Estimated by a model fitted to DFT

According to ML-estimated r2SCAN+rVV10, TaIr₃(100) [Pm3̄m]/MoB₂(101̄4) [R3̄m] has a work of separation of 4.68 J m-2.
According to ML-estimated r2SCAN+rVV10, AuZn(111) [Pm3̄m]/MoN(101̄1) [P6₃mc] has a work of separation of 2.35 J m-2.
At the ML-estimated r2SCAN+rVV10 level, InN(101̄0) [P6₃mc]/InS(101) [Pnnm] shows a work of separation of 1.35 J m-2.
At the ML-estimated r2SCAN+rVV10 level, Pm(0001) [P6₃/mmc]/Ti₃Al(0001) [P6₃/mmc] shows a work of separation of 2.81 J m-2.
At the ML-estimated r2SCAN+rVV10 level, Mo₂B(101) [I4/mcm]/C(111) [Fd3̄m] (remark: this method failed a lab check: work of separation) shows a work of separation of 5.79 J m-2.
At the ML-estimated r2SCAN+rVV10 level, HfW₂(100) [Fd3̄m]/HoRh(100) [Pm3̄m] shows a work of separation of 5.07 J m-2.
At the ML-estimated r2SCAN+rVV10 level, AlB₂(101̄1) [P6/mmm]/NiS(112̄0) [R3m] shows a work of separation of 1.98 J m-2.
According to ML-estimated r2SCAN+rVV10, LiI(100) [Fm3̄m]/SrTe(100) [Fm3̄m] has a work of separation of 0.27 J m-2.
According to ML-estimated r2SCAN+rVV10, CdTe(100) [F4̄3m]/CdO(100) [Fm3̄m] has a work of separation of 0.64 J m-2.
According to ML-estimated r2SCAN+rVV10, MgPd(110) [Pm3̄m]/YCuO₂(112̄0) [P6₃/mmc] (remark: this method failed a lab check: work of separation) has a work of separation of 1.23 J m-2.
At the ML-estimated r2SCAN+rVV10 level, PbS(111) [Fm3̄m]/KAuO₂(001) [Pmmm] shows a work of separation of 0.27 J m-2.
According to ML-estimated r2SCAN+rVV10, ZrB₂(112̄0) [P6/mmm]/YTaO₄(001) [P2/c] (remark: this method failed a lab check: work of separation) has a work of separation of 1.7 J m-2.
At the ML-estimated r2SCAN+rVV10 level, Ca₂SnO₄(010) [Pbam]/Sb₂Te₃(0001) [R3̄m] shows a work of separation of 0.43 J m-2.
At the ML-estimated r2SCAN+rVV10 level, RbO(011) [Immm]/CeO₂(111) [Fm3̄m] shows a work of separation of 0.45 J m-2.
According to ML-estimated r2SCAN+rVV10, an Ag(001)/scheelite-type CaMoO₄(001) stack (remark: this method failed a lab check: a work of adhesion's change between two substrates) has a work of separation of 0.54 J m-2.
According to ML-estimated r2SCAN+rVV10, Fm-3m Co2FeAl(100) on Cmcm NiB(111) has a work of separation of 4.68 J m-2.
According to ML-estimated r2SCAN+rVV10, Fm-3m Rb2Te(111) on R-3m B6P(01-12) has a work of separation of 0.5 J m-2.
According to ML-estimated r2SCAN+rVV10, Ti(0001) on ScPO4(100) (zircon structure) (remark: this method failed a lab check: a work of adhesion's change between two substrates) has a work of separation of 1.49 J m-2.
At the ML-estimated r2SCAN+rVV10 level, SrBi₂Ta₂O₉(100) [Cmc2₁]/BaWO₄(001) [I4₁/a] shows a work of separation of 1.02 J m-2.
According to ML-estimated r2SCAN+rVV10, Bi₂O₂Se(112) [I4/mmm]/Al₅C₃N(0001) [P6₃/mmc] has a work of separation of 0.79 J m-2.
According to ML-estimated r2SCAN+rVV10, CoGe₂(110) [Cmce]/TaB₂(0001) [P6/mmm] has a work of separation of 4.49 J m-2.
According to ML-estimated r2SCAN+rVV10, PtP₂(100) [Pa3̄]/Ba₂NF(101̄4) [R3̄m] has a work of separation of 2.12 J m-2.
At the ML-estimated r2SCAN+rVV10 level, TiSi₂(010) [Fddd]/Zr₃O(0001) [R3̄c] shows a work of separation of 3.74 J m-2.
According to ML-estimated r2SCAN+rVV10, BAs(111)A [F4̄3m]/CaF₂(111) [Fm3̄m] has a work of separation of 0.36 J m-2.